Estimates from a network trained on simulations for possibly hypothetical materials (not calculations).

Crystal & Theory & Remark & Density ρ [g/cc] \\
\hline
amorphous 60.2Al$_{2}$O$_{3}$–16.8Ga$_{2}$O$_{3}$–23WO$_{3}$ (mol%) & ML-r2SCAN+rVV10 & a learned potential made the glass & 4.3 \\
amorphous 37La$_{2}$O$_{3}$–57.5ZrO$_{2}$–5.5TeO$_{2}$ (mol%) & ML-r2SCAN+rVV10 & a learned potential made the glass & 5.9 \\
amorphous Ta64Se29Si7 oxide & ML-r2SCAN+rVV10 & a learned potential made the glass & 6.2 \\
amorphous 75HfO$_{2}$–17.5Lu$_{2}$O$_{3}$–7.5Al$_{2}$O$_{3}$ (mol%) & ML-r2SCAN+rVV10 & a learned potential made the glass & 8.8 \\